Neural-network predictions:

* SrAg2MnF8 (space group P1): ML-r²SCAN+U hole density of states mass 8.1 m_e
* Sc2NdAuTe5 (space group Cmc21): ML-r²SCAN+rVV10 hole density of states mass 0.57 m_e
* Hg$_{4}$MnS$_{7}$ (space group C2/m): ML-HSE06 hole density of states mass 2.29 m_e
* KAgZrS$_{3}$ (space group Cmcm): ML-r²SCAN+rVV10 hole density of states mass 1.20 m_e
* CsTl(SH)2 (space group I4/m): ML-r²SCAN+rVV10 hole density of states mass 1.67 m_e
* CuGa$_{2}$Te$_{4}$ (space group I$\bar{4}$): ML-r²SCAN+rVV10 hole density of states mass 1.84 m_e
* Fr3PaS4 (space group Cmmm): ML-r²SCAN+rVV10 hole density of states mass 1.69 m_e
* C13H18N2O2Se (space group P-1): ML-r²SCAN+rVV10 hole density of states mass 8.6 m_e
* Mg(NH$_{3}$)$_{2}$(BH$_{4}$)$_{2}$ (space group P$\bar{1}$): ML-r²SCAN+rVV10 hole density of states mass 5.4 m_e
* C$_{18}$H$_{15}$NO$_{5}$ (space group Cc): ML-r²SCAN+rVV10 hole density of states mass 10.5 m_e
* Tb$_{3}$NSe$_{3}$ (space group Fddd): ML-r²SCAN hole density of states mass 1.08 m_e
* ordered CaGe$_{0.5}$Si$_{0.5}$N$_{2}$ (space group Pmn2$_{1}$): ML-r²SCAN hole density of states mass 2.76 m_e
* Zr2Ta2O9 (space group P2/m): ML-r²SCAN+rVV10 hole density of states mass 3.62 m_e
* C$_{7}$H$_{14}$Cl$_{2}$O$_{3}$ (space group R3): ML-r²SCAN+rVV10 hole density of states mass 13.1 m_e
* KCaSb (space group P4/nmm): ML-r²SCAN+rVV10 hole density of states mass 9.9 m_e
* NaLi$_{5}$MgTe$_{4}$ (space group Cmcm): ML-r²SCAN+rVV10 hole density of states mass 1.51 m_e